# Estimates from a network trained on simulations

a-Si0.4In0.34W0.2Al0.06O2 by ML-r²SCAN+rVV10 (remark: a learned potential made the glass) => modulus of elasticity 66 GPa
Tl3Si26 (R3m), (0001) slab by ML-RPBE => DFT-RPBE adsorption energy E_ads of H -0.20 eV
Bi4CuSbIr7Te3Se8 (R3) by ML-r²SCAN => modulus of rigidity 63 GPa
Ir(111) on Re-ended ReB2(0001) (rhenium diboride structure) by ML-r²SCAN+rVV10 (remark: this method failed a lab check) => work of separation W_sep 5.86 J m-2
W (110)/B-terminated MoB2 (0001) (rhombohedral MoB2 type) by ML-r²SCAN+rVV10 (remark: this method failed a lab check) => work of separation W_sep 5.40 J m-2
junction between LaSc0.25Al0.75O3 and Pb0.5Sr0.5ZrO3 on AgTaO3(001) by an ML model of a dielectric-dependent hybrid + spin-orbit coupling (remark: this method failed a lab check) => conduction band discontinuity ΔEc (positive if higher in Sr0.5Pb0.5ZrO3) -1.03 eV
Rb4CaSi2 (R-3m) by ML-r²SCAN+rVV10 => predicted E_gap 0.00 eV
LaRhS3 (P21/c), (001) surface by ML-r²SCAN => E_surf 0.80 J m-2
face-centered cubic silver, single germanium impurity atom by ML-r²SCAN => heat of solution ΔH_sol from the pure element 0.46 eV
BaHg2Te2PdO9 (P-1) by ML-r²SCAN => average electron effective mass 1.09 m0
Zn11Sn3Ge4Sb2Te10 (I-4m2), (001) slab by ML-GGA-PBEsol => E_surf 0.47 J m-2
Zr2AgNi (P4mm) by ML-r²SCAN => K0 123 GPa